Estimates, from a fitted model

ML-estimated volume per atom [Å³]:
PuAsSe is 22.9
KUBiO5 is 16.86
protactinium triiodide is 38.7
NpC2Au2 is 16.09
CaMgUH24C3S23 (P21/m, no. 11) is 16.55
U4Al20Pt11 (C2/m) is 17.05
Na2UPt3S6 is 20.7
PuMg2 is 25.6